Within ML-r²SCAN+rVV10, P63/mmc Hf3Al3C5(0001) on F-43m GaP(111)B (remark: this method failed a lab check) is found to have a work of separation of 2.4 J/m². Within ML-r²SCAN+rVV10, the Li_Zr + Zr_Li antisite pair in Li₂ZrTe₃ [C2/m, monoclinic] (charge: 0) is found to have an energy to exchange two nearby atoms of 0.9 eV. Within ML-HSE06 + spin-orbit coupling, Hg₀.₅Cd₀.₅Se/InAs, strained to InP (001) (remark: this method failed a lab check) is found to have an electron barrier from the first layer into the second of 0.3 eV. Within ML-HSE06, PbCu₃O₂(SeO₃)₂Re [Pmmn, orthorhombic] is found to have an estimated band gap of 2.8 eV.